# Values estimated by a neural network for materials that may not exist

Compound; Space group; Functional; Electron density of states mass [m_e]
Ag7Bi2La7S26Sr9; Cmcm, orthorhombic; ML-r²SCAN+rVV10; 1.59
B2GaO6Sm; R-3, rhombohedral; ML-r2SCAN; 1.50
F9Hg2SrTl3; P-3m1, trigonal; ML-r²SCAN+U; 1.73
SrCu(CO3)2; P-1; ML-r2SCAN; 15.5
Co3O24P2Ra3V4; C2/m, monoclinic; ML-r²SCAN+U; 9.6
C2Cd3I6K6N2O2; Pnnm, orthorhombic; ML-r²SCAN+rVV10; 0.54
Ba4SSe3; P4/mmm, tetragonal; ML-r²SCAN+rVV10; 0.99
ScAgSnBiAs3Se10; Imma; ML-r²SCAN+rVV10; 0.38